Approximate values from a learned model for possibly hypothetical materials:

LiCoP3O9 [#19] / ML-r²SCAN+U / estimated band gap 3.95 eV
HfCoCu3SiAg [#164] / ML-r2SCAN / estimated band gap 0.00 eV
NbCuAg [#187] / ML-r2SCAN / estimated band gap 0.00 eV
Sc3O2W2 [#166] / ML-r²SCAN+rVV10 / estimated band gap 0.00 eV
Y4AuGe8 [#25] / ML-r2SCAN / estimated band gap 0.00 eV
EuPS3 [#14] / ML-r2SCAN / estimated band gap 0.78 eV
Ti2Zn2Al [#139] / ML-r2SCAN / estimated band gap 0.00 eV
WRe4Al4 [#139] / ML-r2SCAN / estimated band gap 0.00 eV
Cs2KCu27Sb12 [R-3m] / ML-r²SCAN+rVV10 / estimated band gap 0.00 eV
Y5PdP6 [#12] / ML-r2SCAN / estimated band gap 0.00 eV
MgNi7As2 [I4/mmm] / ML-r2SCAN / estimated band gap 0.00 eV
K9Yb3Tl2Ga4O18 [#58] / ML-r2SCAN / estimated band gap 0.66 eV
SbO2H [Pbcm] / ML-r²SCAN+rVV10 / estimated band gap 3.17 eV
YBiCl6 [#146] / ML-r²SCAN+rVV10 / estimated band gap 4.45 eV
Mg(ClO4)2·2H2O [C2/m] / ML-r²SCAN+rVV10 / estimated band gap 6.67 eV
Co2LiAl8 [Immm] / ML-r2SCAN / estimated band gap 0.00 eV